Machine-learning estimates (not simulated directly):

amorphous Si<sub>36.7</sub>Ca<sub>3.2</sub>O<sub>27</sub>N<sub>33.1</sub> by ML-r2SCAN+rVV10 (remark: a learned potential made the glass) => mass per unit volume 2.8 g cm⁻³
amorphous Ta<sub>18.4</sub>Si<sub>7.5</sub>Al<sub>5.3</sub>O<sub>68.8</sub> by ML-r2SCAN+rVV10 (remark: a learned potential made the glass) => mass per unit volume 5.7 g cm⁻³
amorphous Ta<sub>24</sub>Al<sub>6.4</sub>O<sub>69.6</sub> by ML-r2SCAN+rVV10 (remark: a learned potential made the glass) => mass per unit volume 6.8 g cm⁻³
amorphous Fe78Y22 by ML-DFT-r2SCAN (remark: a learned potential made the glass) => mass per unit volume 6.5 g cm⁻³
amorphous Ni52Mo19La22P7 by ML-DFT-r2SCAN (remark: a learned potential made the glass) => mass per unit volume 8.0 g cm⁻³
amorphous Ca<sub>30.9</sub>B<sub>7.2</sub>Ti<sub>6.7</sub>O<sub>55.2</sub> by ML-r2SCAN+rVV10 (remark: a learned potential made the glass) => mass per unit volume 3.0 g cm⁻³
Fe<sub>9</sub>Zr glass by ML-DFT-r2SCAN (remark: a learned potential made the glass) => mass per unit volume 7.5 g cm⁻³
amorphous Al<sub>30</sub>Zr<sub>9.2</sub>Si<sub>2.5</sub>O<sub>38.5</sub>N<sub>19.8</sub> by ML-r2SCAN+rVV10 (remark: a learned potential made the glass) => mass per unit volume 3.8 g cm⁻³
amorphous Hf<sub>40.9</sub>O<sub>13.6</sub>N<sub>45.5</sub> by ML-r2SCAN+rVV10 (remark: a learned potential made the glass) => mass per unit volume 10.4 g cm⁻³
amorphous Hf<sub>24.9</sub>Sr<sub>8.1</sub>Al<sub>3.7</sub>O<sub>63.4</sub> by ML-r2SCAN+rVV10 (remark: a learned potential made the glass) => mass per unit volume 7.7 g cm⁻³
amorphous P<sub>24</sub>Mg<sub>8</sub>O<sub>68</sub> by ML-r2SCAN+rVV10 (remark: a learned potential made the glass) => mass per unit volume 2.6 g cm⁻³
amorphous germanium-tellurium-selenium-sulfur (19 at.% Ge, 41 at.% Te, 15 at.% Se and 25 at.% S) by ML-r2SCAN+rVV10 (remark: a learned potential made the glass) => mass per unit volume 4.4 g cm⁻³
amorphous cobalt-zirconium-phosphorus (31 at.% Co, 22 at.% Zr and 47 at.% P) by ML-DFT-r2SCAN (remark: a learned potential made the glass) => mass per unit volume 6.0 g cm⁻³
amorphous Sb55Sn34Mo11 oxide by ML-r2SCAN+rVV10 (remark: a learned potential made the glass) => mass per unit volume 5.9 g cm⁻³
amorphous titanium-germanium-antimony (28 at.% Ti, 24 at.% Ge and 48 at.% Sb) by ML-r2SCAN+rVV10 (remark: a learned potential made the glass) => mass per unit volume 5.9 g cm⁻³
silver-titanium-germanium glass (54 at.% Ag, 38 at.% Ti and 8 at.% Ge) by ML-r2SCAN+rVV10 (remark: a learned potential made the glass) => mass per unit volume 7.9 g cm⁻³